Within ML-r2SCAN+rVV10 with HSE06 band edges, interstitial S in YAlSeS2 (Pnma) (remark: further charges may be stable) is found to have an acceptor ionization energy (0/−1) of 2.1 eV.